Estimated by a model fitted to DFT

Crystal & Theory & Remark & Work of separation [J/m²] \\
\hline
hexagonal Co (0001) grown on cubic C (111) & surrogate r²SCAN+rVV10 & this method failed a lab check: work of separation & 5.49 \\
YTaO4 (010) (M′-fergusonite structure)–Fe (110) interface & surrogate r²SCAN+rVV10 & this method failed a lab check: a work of adhesion's change between two substrates & 1.09 \\
SrSn (001) grown on FePt (101) & surrogate r²SCAN+rVV10 & - & 2 \\
AgInTe2 (110) grown on SrO (100) & surrogate r²SCAN+rVV10 & - & 0.39 \\
P4/mmm CoPt(100) on P6/mmm LaGa2(10-11) & surrogate r²SCAN+rVV10 & - & 3.42 \\
ZrO2 (101) (tetragonal zirconia structure)–Ce (001) interface & surrogate r²SCAN+rVV10 & this method failed a lab check: a work of adhesion's change between two substrates & 1.86 \\
P42/n Zr3Si(100) on I4/mmm Sr3Ti2O7(001) & surrogate r²SCAN+rVV10 & this method failed a lab check: work of separation & 2.09 \\
tetragonal YSi2 (001) grown on CoSi (100) & surrogate r²SCAN+rVV10 & - & 2.55 \\
Sr-terminated SrZrO3 (101) (orthorhombic perovskite structure)–Pt (111) interface & surrogate r²SCAN+rVV10 & this method failed a lab check: a work of adhesion's change between two substrates & 1.22 \\
Pnma NiSi(001) on Fm-3m Yb(111) & surrogate r²SCAN+rVV10 & - & 2.81 \\
bcc W (100) grown on Ta (110) & surrogate r²SCAN+rVV10 & - & 5.37 \\
MgAg (110) grown on TaSi2 (10-10) & surrogate r²SCAN+rVV10 & - & 2.24 \\
CuSe2 (010) grown on Fe4N (100) & surrogate r²SCAN+rVV10 & - & 3.38 \\
VN (100) grown on K3Sb (10-10) & surrogate r²SCAN+rVV10 & this method failed a lab check: work of separation & 0.32 \\
HfO2 (110) (polar orthorhombic hafnia structure)–NiAl (110) interface & surrogate r²SCAN+rVV10 & this method failed a lab check: a work of adhesion's change between two substrates & 1.74 \\
CoGa (111) grown on Li (100) & surrogate r²SCAN+rVV10 & - & 2.59 \\
BeO (10-10) grown on RbLuO2 (0001) & surrogate r²SCAN+rVV10 & - & 0.35 \\
Fm-3m TbTe(100) on P63/mmc MnAs(10-10) & surrogate r²SCAN+rVV10 & - & 1.3 \\
SiO2 (001) (I-42d) grown on BAs (100) & surrogate r²SCAN+rVV10 & - & 2.23 \\
Ta2C (01−12) (anti-CdI2 structure)–Ce (111) interface & surrogate r²SCAN+rVV10 & this method has passed no lab check, and failed one on pairs that react & 3.33 \\
Al (111) grown on Sr3GeO (010) & surrogate r²SCAN+rVV10 & this method failed a lab check: work of separation & 1.2 \\
TiAlN2 (001) [rock salt (100)] grown on BaSrTi2O6 (110) [perovskite (100)] & surrogate r²SCAN+rVV10 & this method failed a lab check: work of separation & 3.78 \\
TiC (100) grown on TiIr3 (110) & surrogate r²SCAN+rVV10 & - & 3.74 \\
NdRhO3 (100) grown on SrZn2P2 (10-11) & surrogate r²SCAN+rVV10 & - & 1.49 \\
LiPb (11-20) grown on FeSe2 (101) & surrogate r²SCAN+rVV10 & this method failed a lab check: work of separation & 0.82 \\
P63/mmc WS2(0001) on P-3m1 HfSe2(0001) & surrogate r²SCAN+rVV10 & - & 0.25 \\
InP (110) grown on C-type Pr2O3 (110) & surrogate r²SCAN+rVV10 & - & 1.28 \\
Pm-3m PrMg(100) on F-43m GaP(111)A & surrogate r²SCAN+rVV10 & this method failed a lab check: work of separation & 2.39 \\
Y2BiO2 (001) grown on LiAlSi (100) & surrogate r²SCAN+rVV10 & this method failed a lab check: work of separation & 2.32 \\
P6/mmm NbAu2(11-20) on Cmcm ZrSi2(021) & surrogate r²SCAN+rVV10 & - & 3.28 \\
Fd-3m YPt2(110) on P42/mnm IrO2(100) & surrogate r²SCAN+rVV10 & - & 3.89 \\
MgWO4 (110) grown on TeO2 (100) & surrogate r²SCAN+rVV10 & - & 0.98 \\